Surrogate-model predictions

According to surrogate HSE06, Be on Al's site next to Ti on Al's site in alpha-Al2O3 (space group R-3c) (remark: shallow levels aren't counted) has a (-1/-2) defect level above the top of the valence band of 6.82 eV. At the surrogate HSE06 level, the complex formed by substitutional Mg on the Si site and a missing Si atom in α-quartz silicon dioxide (remark: shallow levels aren't counted) shows a (-4/-5) defect level above the top of the valence band of 6.52 eV. According to estimated HSE06, Ti on Zr's site next to interstitial Be in ZrSiO4 (space group I41/amd) (remark: shallow levels aren't counted) has a (+1/0) defect level above the top of the valence band of 4.92 eV. At the surrogate HSE06 level, the complex formed by substitutional Nb on the Al site and substitutional Zn on the Al site in AlN (aluminium nitride) (remark: shallow levels aren't counted) shows a (0/-1) defect level above the top of the valence band of 4.42 eV. According to ML-HSE06, the complex formed by substitutional Te on the O site and an interstitial F atom in monoclinic hafnium dioxide (remark: shallow levels aren't counted) has a (+1/-1) defect level above the top of the valence band of 2.58 eV. According to estimated HSE06, the complex formed by substitutional Mn on the Ga site and substitutional Zn on the Ga site in GaN (gallium(III) nitride) (remark: shallow levels aren't counted) has a (+1/0) defect level above the top of the valence band of 0.86 eV. According to ML-HSE06, the complex formed by substitutional Mn and substitutional Te in Si (elemental silicon) (remark: shallow levels aren't counted) has a (+1/0) defect level above the top of the valence band of 1.13 eV. According to estimated HSE06, Fe on Zr's site next to Ti on Zr's site in monoclinic ZrO2 (space group P21/c) (remark: shallow levels aren't counted) has a (+2/+1) defect level above the top of the valence band of 0.33 eV. At the ML-HSE06 level, the complex formed by substitutional Sc on the Ce site and an interstitial Fe atom in ceria (cerium(IV) oxide) (remark: shallow levels aren't counted) shows a (+2/+1) defect level above the top of the valence band of 1.77 eV. At the ML-estimated HSE06 level, the complex formed by substitutional Te on the O site and a Ga self-interstitial in monoclinic gallia (remark: shallow levels aren't counted) shows a (+5/+3) defect level above the top of the valence band of 0.85 eV. According to estimated HSE06, Ti on Si's site next to Zr on Si's site in β-Si3N4 (space group P63/m) (remark: shallow levels aren't counted) has a (0/-1) defect level above the top of the valence band of 3.48 eV. According to ML-predicted HSE06, Ga on Si's site next to N on Ge's site in zinc-blende SiGe (space group F-43m) (an ordered alloy) (remark: shallow levels aren't counted) has a (0/-1) defect level above the top of the valence band of 0.89 eV. According to ML-HSE06, Mo on Si's site next to interstitial Li in Si2N2O (space group Cmc21) (remark: shallow levels aren't counted) has a (-2/-3) defect level above the top of the valence band of 6.53 eV. According to ML-HSE06, the complex formed by substitutional B on the Hf site and substitutional Ga on the Hf site in HfZrO₄ (hafnium zirconate) (space group Pc) (ordered mixed crystal) (remark: shallow levels aren't counted) has a (-2/-4) defect level above the top of the valence band of 5.25 eV. At the surrogate HSE06 level, the complex formed by substitutional N on the O site and an interstitial Li atom in cubic yttrium(III) oxide (space group Ia-3) (remark: shallow levels aren't counted) shows a (+5/+3) defect level above the top of the valence band of 1.09 eV. At the ML-predicted HSE06 level, the complex formed by Si on the C site and substitutional Zn on the Si site in 4H-carborundum (remark: shallow levels aren't counted) shows a (+1/0) defect level above the top of the valence band of 0.7 eV.